Surrogate-model predictions

Formula  Space group  System  Theory  Result
2H-MoS2  -  Ca(Mo)-Al(Mo) complex  surrogate HSE  pairing energy (energy cost of separating the pair) for Al(Mo)[-] + Ca(Mo)[2-] ⇌ (Al(Mo)–Ca(Mo))[3-] 0.05 eV
beta-Si3N4  -  Na(i)-Hf(Si) complex  estimated HSE  pairing energy (energy cost of separating the pair) for p-type limit, E_F = E_v 0.25 eV
Cu2O  Pn-3m  Na on Cu's site next to Sb on Cu's site  estimated HSE  pairing energy (energy cost of separating the pair) for n-type limit, E_F = E_c 0.15 eV
zincite (ZnO)  -  Mn(i)-Zn(O) complex  ML-estimated HSE  pairing energy (energy cost of separating the pair) for Zn(O)[+] + Mn(i)[+] ⇌ (Zn(O)–Mn(i))[2+] 1.07 eV
anatase TiO2  -  W(Ti)-S(O) complex  estimated HSE  pairing energy (energy cost of separating the pair) for E_F = E_v + E_g/2 -0.63 eV
α-quartz SiO2  P3221  N on O's site next to interstitial C  estimated HSE  pairing energy (energy cost of separating the pair) for N(O)[0] + C(i)[0] ⇌ (N(O)–C(i))[0] 3.19 eV
beta-Ga2O3  C2/m  B on Ga's site next to interstitial Li  ML-predicted HSE  pairing energy (energy cost of separating the pair) for neutral pair from neutral constituents 0.5 eV
wurtzite AlN  P63mc  Ge on Al's site next to Nb on Al's site  estimated HSE  pairing energy (energy cost of separating the pair) for neutral pair from neutral constituents 1.06 eV